Output of a DFT surrogate for known or invented materials (not simulated directly)

[ML-r2SCAN+rVV10] Ca1 Pt1 Se4 Sr1 in Ama2, #40: electron effective mass m* = 0.40 m₀
[ML-r²SCAN] Ca2NaMoO6 in P21/c: electron effective mass m* = 4.4 m₀